# Output of a DFT surrogate for possibly hypothetical materials (not calculations)

Q: What does ML-r2SCAN with HSE06's shift give for a-Si0.64B0.29Al0.07OxNy (N/(N+O) = 0.14) (remark: a learned potential made the glass; this method failed a lab check)?
A: The predicted Tauc gap is 6.16 eV.

Q: What does ML-r2SCAN give for Ag8Au (space group I4/mmm)?
A: The plasma frequency is 8.08 eV.

Q: What does ML-r2SCAN give for Sn and C on each other's sites in Ti3SnC2 (space group P63/mmc) (charge: 0)?
A: The energy to exchange two nearby atoms is 5.82 eV.

Task: estimate the ML-r2SCAN result for largely disordered PbW on amorphous HfO2 (remark: a learned potential made the glass).
Answer: unrelaxed work of separation 0.60 J/m²